compound & symmetry & theory & estimated bandgap energy [eV] \\
\hline
TlVO$_{3}$ (thallium metavanadate) & No. 11 & ML-HSE06 & 3.31 \\
MgCr$_{7}$N$_{12}$O$_{48}$ & No. 1 & ML-HSE06 & 1.39 \\
WRbCsF$_{6}$ & No. 163 & ML-HSE06 & 2.18 \\
Au$_{3}$AgRb$_{2}$Br$_{12}$ & No. 9 & ML-HSE06 & 1.76 \\